# Learned estimates of DFT results for known or invented materials (not first-principles results)

## LiEuMoF6 (P312)
ML-r2SCAN+U results
electron mass (in the ab plane): 3.8 m_e

## BaCdO3 (P6_3mc)
ML-r²SCAN results
electron mass (in the ab plane): 0.77 m_e

## Ca3N2 (I-42d)
ML-r2SCAN+rVV10 results
electron mass (in the ab plane): 0.36 m_e

## CsK2PdF5 (P4/mbm)
ML-r²SCAN results
electron mass (in the ab plane): 26.5 m_e

## CaC2S2O6F6 (R-3)
ML-r2SCAN+rVV10 results
electron mass (in the ab plane): 0.90 m_e

## CsRbBr2 (R-3m)
ML-r2SCAN+rVV10 results
electron mass (in the ab plane): 0.38 m_e

## Na5Ag3I8 (R-3m)
ML-r²SCAN results
electron mass (in the ab plane): 0.284 m_e

## Ca7Ir(ScO3)6 (R-3)
ML-r²SCAN results
electron mass (in the ab plane): 15.4 m_e

## Rb3SrZn2F9 (P-3m1)
ML-r²SCAN results
electron mass (in the ab plane): 0.49 m_e

## SnCaSe4 (P4/nbm)
ML-r2SCAN+rVV10 results
electron mass (in the ab plane): 0.32 m_e

## ScGaSeO6 (P4_2nm)
ML-r²SCAN results
electron mass (in the ab plane): 0.54 m_e

## FeU(PO4)2 (P-3m1)
ML-r2SCAN+U results
electron mass (in the ab plane): 6.8 m_e